# ML estimates for possibly hypothetical materials (not first-principles results)

We ran ML-r2SCAN+rVV10 on the (110) surface of Y4AlSe3 (Pm-3m) and found that its surface formation energy is 1.0 J m⁻².